Values estimated by a neural network for materials that may not exist (not calculations):

BaZrTa₂Ga₂Te (Imma) by ML-r2SCAN → shear modulus 41.7 GPa
Ni₃VSb₂(PO₄)₆ (R3) by ML-r2SCAN+U → estimated band gap 0.46 eV
(213̄0) CePd₂Ga₃ surface (P6/mmm) by ML-r2SCAN → work function 3.81 eV
PdUO₄ (P2₁/c) by ML-r2SCAN → hole mass 2.46 m_e
SmAuPb (P6₃/mmc) by ML-HSE06 (remark: 4f levels left out) → estimated band gap 0.00 eV
(0001) Ag₂GaAl₂ surface (P3̄m1) by ML-r2SCAN → surface energy 0.73 J/m²
InP/GaAs0.3125Sb0.6875 on GaP0.3125Sb0.6875(001) by ML-HSE06 + spin-orbit coupling (remark: this method failed a lab check) → hole barrier from the first layer into the second -0.96 eV
a-Ge₁₈Si₁₄Te₁₁Se₅₇ (at.%) by ML-HSE06 (remark: a learned potential made the glass) → estimated gap without tail states 2.16 eV
largely disordered BaTi/a-Al₂O₃, with 4.5 O/nm² at the interface by ML-r2SCAN (remark: a learned potential made the glass; this method failed a lab check) → effective work function 2.96 eV
AuB (Cmcm), (111) surface by ML-RPBE → adsorption energy of C by RPBE 3.18 eV
Ba₃CaCu₃Ni₁₁ (C2/m) by ML-r2SCAN → energy of formation 0.03 eV per atom
La5Ga3Ag3Sn2Au2 (P63/mmc) by ML-r2SCAN → resistivity at 300 K 102 μΩ cm